Predictions of a model fitted to DFT for materials that may not exist (not first-principles results).

crystal, symmetry, theory, bulk modulus [GPa]
Rb4Sc14Se14Te7, No. 146, ML-r²SCAN, 36.0
AuTa3V3, No. 141, ML-r²SCAN, 193
AlGe2Si24Ta11Zr, No. 5, ML-DFT-LDA, 190
Gd7HHg2, No. 139, ML-r²SCAN, 49.3
Ba2ScInSe5, Cmc21, ML-r2SCAN+rVV10, 42.1
TiSn4GeO12, P1, ML-r²SCAN, 206
CaH10N4P8Si2, No. 2, ML-r2SCAN+rVV10, 19.5
NpAlIn, P21, ML-r²SCAN, 65
La4Rh3Te, No. 194, ML-r²SCAN, 70
La3NiPd, No. 12, ML-r2SCAN+rVV10, 42.9
AgAu4Pt, No. 65, ML-GGA-PBEsol, 175
BiRu2O5, Pnma, ML-r2SCAN+rVV10, 140
AlBGa2S6Sc2, No. 156, ML-r²SCAN, 30.3
Cu4Ga12Hf5Nb4, No. 139, ML-r²SCAN, 144
Ni2SiTe2, No. 194, ML-r2SCAN+rVV10, 54
S2Sc3Te, No. 164, ML-r²SCAN, 90
AgCl4CsRb, No. 63, ML-r2SCAN+rVV10, 22.3
In3O16W4Zr, No. 6, ML-r2SCAN+D4, 72
Mg2Pt5Ta, No. 72, ML-r²SCAN, 188
Cu6AlSc4S4, F-43m, ML-r2SCAN+rVV10, 109
NaS7SiY3, No. 173, ML-r²SCAN, 67
ThZn3Si, I4mm, ML-GGA-PBEsol, 108
Sr8RhCu2, C2/m, ML-r²SCAN, 16.5
CoHfIr6Pd3Zn9, No. 1, ML-r²SCAN, 197
CdSbO3, R3, ML-r2SCAN+rVV10, 125
Ag5Al2Au9Mg9Ti4, No. 12, ML-r²SCAN, 100
Ca15Co8Nb8NiO48, No. 1, ML-r2SCAN+U, 182
As2Bi2S9Se2Sm2, No. 142, ML-r²SCAN, 37.0
InRb3Sb2, No. 72, ML-r²SCAN, 13.4
BrClI, No. 1, ML-r2SCAN+rVV10, 10.9
GeMn3Ta2, No. 164, ML-r²SCAN, 240
Au2Ni, No. 139, ML-r²SCAN, 163